Every entry in this file is a machine-learned estimate of what the listed functional would return, not a calculated or measured result. Some random noise has been added.

The surrogate hybrid DFT (HSE06) binding energy Eb (energy cost of separating the pair) for neutral pair from neutral constituents for an interstitial Au atom adjacent to a Te dopant on a P site (Au_i–Te_P) in InP is 0.73 eV.
For reference, the surrogate DFT (r2SCAN) interfacial dopant segregation energy for the oxygen interstitial at the interface between amorphous Al<sub>2</sub>O<sub>3</sub> and Si<sub>3</sub>Ge(001) (remark: an idealized interface; a learned potential made the glass) is -1.53 eV.
Density functional theory with surrogate hybrid DFT (HSE06) puts the E_bind for neutral pair from neutral constituents (positive = bound) for the bromine-tungsten pair (Br(Ge)–Wᵢ) in α-germanium at 2.2 eV.
For the dopant segregation energy (positive if the dopant prefers the semiconductor interior to every interface site) of an extra fluorine atom between lattice sites at the boundary between Ge(111) and a film of TaN (remark: an idealized interface), surrogate DFT (r2SCAN) yields -0.67 eV.
For the association energy for neutral pair from neutral constituents (positive means attraction) of a nearest-neighbor Alᵢ–V_W pair in 2H-tungsten(IV) sulfide, surrogate hybrid DFT (HSE06) yields 4.21 eV.
With surrogate r2SCAN+rVV10, the work of separation (relaxed, with the impurity staying on whichever surface gives the lower energy) for the Ag(111)/Ca-terminated CaTiO<sub>3</sub>(010) junction incorporating 1.1e15 fluorine atoms per square centimetre (remark: this method failed a lab check: a work of adhesion's change between two substrates) is 1.67 J/m2.
Surrogate hybrid DFT (HSE06) cumulative binding energy for the vacancy-dopant cluster C3PV in silicon (Si) (remark: all defects neutral): 3.58 eV.
Applied to a complex of a carbon interstitial and a bismuth-for-phosphorus substitution in zincblende InP, surrogate hybrid DFT (HSE06) gives the binding energy (positive if they attract) (between neutral defects) as 0.6 eV.
